Compound & Symmetry & Method & max. shear d coefficient [pC/N] \\
\hline
MgZr(AsO4)2 & I-4m2 & ML-r²SCAN & 6 \\
In(HCO2)3 & R3m, rhombohedral & ML-r²SCAN & 15 \\